At the ML-DFT-r2SCAN level, Mg4PdPt (C2/m) shows a visible light transmittance of a 10 nm film of 35.3 %.
At the ML-DFT-r2SCAN level, V3CrMoRh8 (P321) shows a ρλ of 15.9 ×10⁻¹⁶ Ω m².
According to ML-r²SCAN+rVV10 shifted to the HSE06 gap, Cs8FeAu7O16 (C2/m) has an E_onset (direct absorption, α = 1/μm) of 3.57 eV.
At the ML-DFT-r2SCAN level, WNi5Ge (P4/mmm) shows a visible light transmittance of a 10 nm film of 13.8 %.